Estimates for ideal, clean interfaces

Q: What does ML-estimated r2SCAN+rVV10 give for Nb<sub>2</sub>AlC(0001) [P6<sub>3</sub>/mmc] on IrGe<sub>4</sub>(0001) [P3<sub>1</sub>21]?
A: The work of separation is 4.24 J/m².

Task: estimate the ML-estimated r2SCAN+rVV10 result for BaMg<sub>2</sub>P<sub>2</sub>(0001) [P-3m1] on BN(0001) [P6<sub>3</sub>/mmc].
Answer: work of separation 0.3 J/m²